# A fitted model's guesses for real and hypothetical materials (not first-principles results)

[ML-r2SCAN+rVV10] Cs2In (P63/mmc), (10-15) surface: E_surf = 0.17 J/m²
[ML-r2SCAN] Nb6Te5 (No. 12), neutral vacancy on the Te sublattice (VTe), Te-rich limit: defect formation enthalpy ΔH_f = 3.04 eV
[ML-r2SCAN+rVV10 with HSE06 band edges] LaSe(100)/Bi2OS2(001) (remark: this method failed a lab check): Schottky barrier height for electrons = -0.65 eV
[ML-r2SCAN] AgPS2 (No. 148): shear modulus of elasticity = 12.7 GPa
[ML-HSE06] Na4CrGaPW2O11 (No. 1): predicted band-gap energy = 2.79 eV
[ML-r2SCANh] K2NaTlCa4Re4O20 (No. 51): ΔH_f = -2.25 eV atom⁻¹
[ML-DD-RSH-CAM] Al₆Tl₂Mo₂WN₁₄ (C2/m), N-on-Tl antisite (remark: further charges may be stable): (+1/0) defect level above the top of the valence band = 1.45 eV
[ML-r2SCAN] Sr2AgTaO6 (No. 44): valence-band hole effective mass = 1.51 m₀
[ML-r2SCAN+rVV10] MoO2Cl2 (No. 174): shear modulus of elasticity = 11.9 GPa
[ML-r2SCAN+rVV10] LaSi2P2(10-1) surface (No. 14), from the bulk band edges: valence band maximum below the vacuum level = 4.33 eV
[ML-r2SCAN] amorphous Fe0.57Ni0.24B0.19 (remark: a learned potential made the glass): formation energy E_f = 0.01 eV atom⁻¹
[ML-r2SCAN] CeSi (No. 63): bulk modulus K = 66 GPa
[ML-r2SCAN+rVV10 with HSE06 band edges] Sr2GeSe4 (No. 11), P-on-Se substitution (PSe) (remark: further charges may be stable): (0/-1) defect level above the top of the valence band = 0.94 eV
[ML-r2SCAN+rVV10] Pnma YAlO3(001) on P-3m1 SrMg2As2(0001), fit 2 (remark: this method failed a lab check): separation work = 1.15 J/m²
[an ML model of a learned potential] amorphous Ge0.22Si0.23Se0.2S0.35: mass per unit volume = 2.80 g cm⁻³
[ML-r2SCAN] YAsO4(001) surface (No. 2): valence band maximum below the vacuum level = 7.54 eV
[ML-LDA] YAs3 (No. 221): shear modulus of elasticity = 26.8 GPa
[ML-r2SCAN+rVV10] MnRuGe2 (No. 115) (remark: without LO-TO splitting): highest optical phonon frequency at Γ = 267 1/cm
[ML-r2SCAN] FrNaV2O6 (No. 15) (remark: without LO-TO splitting): highest optical phonon frequency at Γ = 979 1/cm
[ML-r2SCAN] AlSi3C3N (Pm): electronic contribution to the dielectric constant = 5.94
[ML-r2SCAN+rVV10] K2Sn(OH)6·2H2O (No. 14) (remark: without LO-TO splitting): highest optical phonon frequency at Γ = 3674 1/cm
[ML-r2SCAN+rVV10] monolayer GeS on Sn(101): work of separation without relaxation = 0.46 J/m²
[ML-r2SCAN] La18GaFe3As17 (No. 186): Drude plasma energy ħΩ_p = 0.79 eV
[ML-r2SCAN] CdAl3P3S (Pmn21), (110) surface: E_surf = 0.74 J/m²
[ML-r2SCAN] AlAs(001) covered by YNi5: interfacial energy γ = 0.29 J/m²
[ML-r2SCAN+rVV10] FrMgBr3 (P63/mmc), (11-20) surface: valence band maximum below the vacuum level = 6.70 eV
[ML-r2SCAN+rVV10 with HSE06 band edges] Li2CO3(001) covered by Ag(001): Schottky barrier height for electrons = 3.55 eV
[ML-r2SCAN] Mg2Hf2Ta(0001) surface (No. 164): work function = 3.70 eV
[ML-r2SCAN+rVV10] amorphous Ta0.5Hf0.39Al0.11O2.195 (remark: a learned potential made the glass): Young's modulus E = 114 GPa
[ML-r2SCAN] RuB4 (No. 58): intrinsic resistivity at 300 K = 25.2 μΩ·cm
[ML-r2SCAN] BaMgBe2(BO3)2F2 (No. 147), temp. 300 K: κ_lat without phonon-isotope scattering = 6.1 W/(m K)
[ML-PBEsol] ZrNSi(001) surface (No. 63): work function = 4.10 eV